Approximate values: calculated results with some random noise added.

For a system consisting of a L10 MnPt(101) contact to orthorhombic MgTi$_{2}$O$_{5}$(110) (remark: this method failed a lab check: a barrier's change between two metals on one substrate), the approximate r²SCAN+rVV10 with HSE06 band edges Schottky barrier height for electrons is 0.4 eV.
Our approximate r²SCAN+rVV10 with HSE06 band edges estimate of the Schottky barrier height for electrons for R-3m PdCoO2(01-12) on Imma BaPbO3(100) (remark: this method failed a lab check: a barrier's change between two metals on one substrate) is -1.11 eV.
Within approximate r²SCAN with HSE06 band edges, the Schottky barrier height for electrons for the Hf$_{2}$Ga$_{3}$/Si(111) interface (remark: this method failed its lab check) comes to about 0.41 eV.
Question: For Ti3Ga on SiGe(001) (remark: this method failed its lab check), what is the Schottky barrier height for electrons in approximate r²SCAN with HSE06 band edges? Answer: 1.0 eV.
The approximate r²SCAN+rVV10 with HSE06 band edges functional places the Schottky barrier height for electrons for Rh(111) on Hf-ended SrHfO3(010) (orthorhombic perovskite structure) at 2.30 eV.
The entry for a hexagonal Nb$_{2}$GaC(0001) contact to wurtzite-stannite Cu$_{2}$MgSiSe$_{4}$(110) (remark: this method failed a lab check: a barrier's change between two metals on one substrate) records the approximate r²SCAN+rVV10 with HSE06 band edges Schottky barrier height for electrons as about 0.6 eV.
The approximate r²SCAN with hybrid band edges functional places the conduction band offset (barrier for electrons) for the Al$_{0.6}$Y$_{0.4}$O$_{1.5}$/4H-SiC interface (remark: a learned potential made the glass; this method failed a lab check: barrier for electrons) at 0.75 eV.
In the case of the CaMg$_{2}$/H-terminated diamond(111) interface (remark: this method failed its lab check), the Schottky barrier height for electrons from approximate r²SCAN with HSE06 band edges is 3.9 eV.
Entry for the HfSiS/α-In$_{2}$Se$_{3}$ monolayer (octahedral In down) junction (remark: this method failed a lab check: a barrier's change between two contacts, against spectra): approximate r²SCAN+rVV10 with HSE06 band edges Schottky barrier height for electrons = 0.0 eV.
The approximate r²SCAN with hybrid band edges conduction band offset (barrier for electrons) for the Sm$_{0.7}$B$_{0.3}$O$_{1.5}$/Si interface (remark: a learned potential made the glass; this method failed its lab check; 4f levels left out) is 2.1 eV.
If approximate r²SCAN with hybrid band edges is used for amorphous B0.9Al0.1O1.5 on Si (remark: a learned potential made the glass; this method failed its lab check), the resulting conduction band offset (barrier for electrons) is about 2.51 eV.
Density functional theory with approximate r²SCAN with HSE06 band edges puts the Schottky barrier height for electrons for the IrTe$_{2}$/c-BN(110) interface (remark: this method failed its lab check) at 2.62 eV.
Question: For MoSi2 on O-terminated diamond(111) (remark: this method failed its lab check), what is the Schottky barrier height for electrons in approximate r²SCAN with HSE06 band edges? Answer: 2.61 eV.
Estimated Schottky barrier height for electrons for the ZrGe$_{2}$/GaN(0001) interface (remark: this method failed its lab check) (approximate r²SCAN with HSE06 band edges): 1.0 eV.
In the approximate r²SCAN with HSE06 band edges description of the Nb$_{3}$Te/AlN(0001) interface (remark: this method failed its lab check), the Schottky barrier height for electrons is 2.8 eV.
Q: What is the approximate r²SCAN+rVV10 with HSE06 band edges Schottky barrier height for electrons for Pd(001) on Al$_{2}$O$_{3}$(0001) (corundum type)? A: 5.72 eV.
Here the conduction band offset (barrier for electrons) for the Sn$_{0.9}$Zr$_{0.1}$O$_{2}$/MoSe$_{2}$ monolayer interface (remark: a learned potential made the glass; this method failed its lab check) is given by approximate r²SCAN with hybrid band edges as about -1.32 eV.
The approximate r²SCAN with hybrid band edges result for the conduction band offset (barrier for electrons) of the Ga$_{0.6}$Ta$_{0.4}$O$_{1.63}$N$_{0.18}$/4H-SiC interface (remark: a learned potential made the glass; this method failed a lab check: barrier for electrons) is 0.98 eV.
